Ni2Si/Cd2SeTe (001) contact; ML-DFT-r2SCAN; interfacial energy γ: 1.5 J m-2
Ni2Ga3/AlGaN2 (000-1) contact; ML-DFT-r2SCAN; interfacial energy γ: 2.0 J m-2
bismuth oxyselenide (Bi2O2Se) in No. 139, substitutional nitrogen impurity at the oxygen site; an ML model of the study of a defect (r²SCAN, against HSE06's band edges) (remark: further charges may be stable); defect formation energy E_f (EF at midgap, most favorable chemical potentials): 2.6 eV
Bi4 H5 S9 in No. 139, (111) slab; ML-r²SCAN+rVV10; work function φ: 4.6 eV
a-Al2O3–Mg interface; ML-DFT-r2SCAN (remark: a learned potential made the glass; this method failed a lab check); WF_eff: 3.4 eV
S3 Se1 W2 in No. 156, selenium vacancy; ML-r²SCAN+rVV10 with HSE06 band edges (remark: further charges may be stable); (0/-) thermodynamic transition level above the valence band edge: 1.2 eV
amorphous phosphorus aluminum oxide (Al/(P+Al) = 0.33); ML-DFT-r2SCAN (remark: a learned potential made the glass); DC dielectric constant: 4.6
Rh2BeSi in Fm-3m, neutral Si vacancy, Si-rich; ML-DFT-r2SCAN; E_form: 1.7 eV
Al2 Cu4 In2 S7 Se1 in No. 65, temperature: 300; ML-DFT-r2SCAN; Tr(κL)/3 of the isotopically pure material at 300 K (BTE, r2SCAN functional): 4 W/mK
NaTaO3 (010) covered by La (111); ML-r²SCAN+rVV10 (remark: this method failed a lab check); separation work: 1.2 J m-2
Al1 As1 Mg3 Sb2 in No. 20, (011) slab; ML-r²SCAN+rVV10; ionization potential (IP): 4.7 eV
KCl (110) covered by Re (0001); ML-r²SCAN+rVV10 with HSE06 band edges; n-type Schottky barrier: 2.5 eV
Nd2Fe12P7 (neodymium iron phosphide) in No. 189, (21-30) slab; ML-DFT-r2SCAN; work function φ: 3.6 eV
HoMoS4F in P21/c; ML-DFT-r2SCAN; static k value: 13
GaTaVO6 in P42nm; ML-DFT-r2SCAN; modulus of rigidity: 116 GPa
CaFe2Sb2 (calcium iron antimonide) in No. 139; ML-DFT-r2SCAN; predicted electronic band gap: 0.0 eV